Surrogate-model predictions

Crystal, Space group, System, Method, Remark, Result
monoclinic ZrO2, -, Si substituting for Zr next to a W_Zr substitution, surrogate HSE06, shallow levels aren't counted, charge transition level (+2/+1) below the conduction band minimum 1.97 eV
θ-Al2O3, -, Na_Al-Zr_Al pair, ML-HSE06, shallow levels aren't counted, transition level below conduction band (-1/-2) 0.23 eV
"In0.5Ga0.5As, with In and Ga in alternate (001) planes (the real alloy is mostly random)", -, P occupying one Ga site immediately neighbouring Y occupying one Ga site, ML-predicted HSE06, shallow levels aren't counted, transition level below conduction band (+1/0) 0.14 eV
bixbyite In2O3, -, one N atom in place of a host O atom with Ag substituting for In as its nearest neighbour, ML-estimated HSE06, shallow levels aren't counted, +4/+3 transition level relative to the CBM (downward) 2.09 eV
wurtzite AlN, P63mc, complex of W in place of one Al atom and a vacant Al site, ML-estimated HSE06, shallow levels aren't counted, transition level below conduction band (+2/+1) 4.49 eV
4H-SiC, -, N on C's site next to interstitial Mn, ML-estimated HSE06, shallow levels aren't counted, energy of the +1/0 transition below the conduction band bottom 0.7 eV
cuprite Cu2O, -, Cl occupying one O site in the first coordination shell of Si occupying one Cu site, ML-predicted HSE06, shallow levels aren't counted, ε(+1/0) measured down from the conduction band edge 1.61 eV
tetragonal rutile SnO2, -, one S atom in place of a host O atom immediately neighbouring the Co interstitial, ML-estimated HSE06, shallow levels aren't counted, E_C − ε(+3/+2) 2.05 eV
diamond, -, first-neighbour pair formed by one F atom in an interstitial position and Sn at a site normally held by C, ML-predicted HSE06, shallow levels aren't counted, distance of the 0/-1 level below the conduction band 4.3 eV
HfO2, Pca21, one As atom in place of a host O atom with substitutional F on the O site as its nearest neighbour, surrogate HSE06, shallow levels aren't counted, E_C − ε(+8/+6) 5.43 eV
quartz-type GeO2, -, nearest-neighbor pair of Se at an O site and substitutional Cd on the Ge sublattice, ML-predicted HSE06, shallow levels aren't counted, energy of the +3/+2 transition below the conduction band bottom 4.67 eV
bulk 2H-WS2, -, F_S-Mo_W pair, ML-predicted HSE06, shallow levels aren't counted, 0/-1 level below the conduction band minimum 0.17 eV